Estimates from a network trained on simulations for possibly hypothetical materials.

According to ML-r2SCAN+rVV10 with HSE06 band edges, the tetragonal AgLaOS(001)/trigonal Hf$_{2}$N$_{2}$S(0001) heterointerface has a band offset VBM(AgLaOS) − VBM(Hf$_{2}$N$_{2}$S) of 0.49 eV.

According to ML-r2SCAN+rVV10 with HSE06 band edges, C2/m Al2O3(100) on P-4m2 CdZnTe2(112) [zincblende (110)] has a band offset VBM(Al$_{2}$O$_{3}$) − VBM(CdZnTe$_{2}$) of -2.54 eV.

According to ML-r2SCAN+rVV10 with HSE06 band edges, the cubic Mg$_{2}$Ge(110)/Y$_{2}$MoO$_{6}$(100) [P2/c] heterointerface has a band offset VBM(Mg$_{2}$Ge) − VBM(Y$_{2}$MoO$_{6}$) of 3.43 eV.

According to ML-r2SCAN+rVV10 with HSE06 band edges, the monoclinic HfSe$_{3}$(001)/cubic KHgF$_{3}$(110) heterointerface has a band offset VBM(HfSe$_{3}$) − VBM(KHgF$_{3}$) of 1.07 eV.

At the ML-r2SCAN+rVV10 with HSE06 band edges level, the orthorhombic LaGaO$_{3}$(100)/defect chalcopyrite ZnIn$_{2}$Se$_{4}$(001) heterointerface, fit 2 shows a band offset VBM(LaGaO$_{3}$) − VBM(ZnIn$_{2}$Se$_{4}$) of -2.24 eV.

At the ML-r2SCAN+rVV10 with HSE06 band edges level, I4/mmm Ca4Bi2O(001) on P-3m1 Ge2As2Te5(0001) shows a band offset VBM(Ca$_{4}$Bi$_{2}$O) − VBM(Ge$_{2}$As$_{2}$Te$_{5}$) of 0.74 eV.

At the ML-r2SCAN+rVV10 with HSE06 band edges level, the monoclinic ZrO$_{2}$(110)/trigonal CaZn$_{2}$P$_{2}$(0001) heterointerface shows a band offset VBM(ZrO$_{2}$) − VBM(CaZn$_{2}$P$_{2}$) of -3.29 eV.

At the ML-r2SCAN+rVV10 with HSE06 band edges level, Fm-3m CaS(100) on Fm-3m CeO2(110) shows a band offset VBM(CaS) − VBM(CeO$_{2}$) of 1.76 eV.

According to ML-r2SCAN+rVV10 with HSE06 band edges, P4/nmm LaOF(001) on R-3m B(10-11) has a band offset VBM(LaOF) − VBM(B) of -3.09 eV.

According to ML-r2SCAN+rVV10 with HSE06 band edges, the tetragonal Ba$_{2}$OTe(001)/tetragonal AgAlS$_{2}$(110) heterointerface has a band offset VBM(Ba$_{2}$OTe) − VBM(AgAlS$_{2}$) of 0.95 eV.

According to ML-r2SCAN+rVV10 with HSE06 band edges, the tetragonal Ba$_{3}$In$_{2}$O$_{6}$(001)/hexagonal AcBr$_{3}$(11$\bar{2}$0) heterointerface has a band offset VBM(Ba$_{3}$In$_{2}$O$_{6}$) − VBM(AcBr$_{3}$) of 2.09 eV.

According to ML-r2SCAN+rVV10 with HSE06 band edges, the orthorhombic TlAgTe(100)/rhombohedral RbHoSe$_{2}$(10$\bar{1}$1) heterointerface (remark: 4f levels left out) has a band offset VBM(TlAgTe) − VBM(RbHoSe$_{2}$) of 1.28 eV.

According to ML-r2SCAN+rVV10 with HSE06 band edges, the L-Mg$_{2}$NF(001)/orthorhombic CsS(010) heterointerface has a band offset VBM(Mg$_{2}$NF) − VBM(CsS) of -0.16 eV.

According to ML-r2SCAN+rVV10 with HSE06 band edges, Fd-3m C(110) on R-3c Ga2O3(10-11), fit 3 has a band offset VBM(C) − VBM(Ga$_{2}$O$_{3}$) of 2.21 eV.

At the ML-r2SCAN+rVV10 with HSE06 band edges level, the zircon-type TaBO$_{4}$(110)/SrAs$_{2}$O$_{6}$(11$\bar{2}$0) [P$\bar{3}$1m] heterointerface shows a band offset VBM(TaBO$_{4}$) − VBM(SrAs$_{2}$O$_{6}$) of 0.84 eV.

According to ML-r2SCAN+rVV10 with HSE06 band edges, the α-BaCu$_{2}$Se$_{2}$(100)/cubic Si(100) heterointerface, fit 2 has a band offset VBM(BaCu$_{2}$Se$_{2}$) − VBM(Si) of -0.30 eV.

At the ML-r2SCAN+rVV10 with HSE06 band edges level, the scheelite-type CaWO$_{4}$(001)/cubic Mg$_{2}$Si(111) heterointerface shows a band offset VBM(CaWO$_{4}$) − VBM(Mg$_{2}$Si) of -5.22 eV.

At the ML-r2SCAN+rVV10 with HSE06 band edges level, the trigonal ZrS$_{2}$(0001)/cubic GaAs(111)A heterointerface, fit 2 shows a band offset VBM(ZrS$_{2}$) − VBM(GaAs) of -1.20 eV.

At the ML-r2SCAN+rVV10 with HSE06 band edges level, the tetragonal Tb$_{2}$O$_{2}$Te(103)/tetragonal CuInSe$_{2}$(110) heterointerface (remark: 4f levels left out) shows a band offset VBM(Tb$_{2}$O$_{2}$Te) − VBM(CuInSe$_{2}$) of -0.04 eV.

According to ML-r2SCAN+rVV10 with HSE06 band edges, the orthorhombic PdSe$_{2}$(001)/rhombohedral Ge$_{4}$As$_{2}$Te$_{7}$(0001) heterointerface has a band offset VBM(PdSe$_{2}$) − VBM(Ge$_{4}$As$_{2}$Te$_{7}$) of -0.39 eV.

According to ML-r2SCAN+rVV10 with HSE06 band edges, the orthorhombic Bi$_{2}$MoO$_{6}$(110)/cubic Ge(100) heterointerface has a band offset VBM(Bi$_{2}$MoO$_{6}$) − VBM(Ge) of -3.03 eV.

According to ML-r2SCAN+rVV10 with HSE06 band edges, I4/mmm RbAgO(110) on C2/c Nb2O5(100) has a band offset VBM(RbAgO) − VBM(Nb$_{2}$O$_{5}$) of 0.93 eV.

At the ML-r2SCAN+rVV10 with HSE06 band edges level, F-43m AlP(110) on Fd-3m ZnRh2O4(110) shows a band offset VBM(AlP) − VBM(ZnRh$_{2}$O$_{4}$) of 0.43 eV.

At the ML-r2SCAN+rVV10 with HSE06 band edges level, the orthorhombic Sr$_{2}$SnS$_{4}$(010)/monoclinic Te$_{2}$O$_{5}$(100) heterointerface shows a band offset VBM(Sr$_{2}$SnS$_{4}$) − VBM(Te$_{2}$O$_{5}$) of 1.73 eV.